Estimated by a model fitted to DFT

orthorhombic CaTi2O4(001) on a cubic InP(110) substrate by ML-predicted r²SCAN+rVV10 (remark: this method failed a lab check: work of separation) -> work of interfacial separation 1.1 J/m²